Surrogate-model predictions

HfO2 (hafnium(IV) oxide) (Pca21), diffusion of O-site N via O vacancies, polar orthorhombic, -1 charge state / estimated DFT (r2SCAN) / migration barrier 2.88 eV
CoSi2 (cobalt disilicide) (Fm-3m), diffusion of Si-site O via Si vacancies, fluorite-type / estimated DFT (r2SCAN) / migration barrier 1.56 eV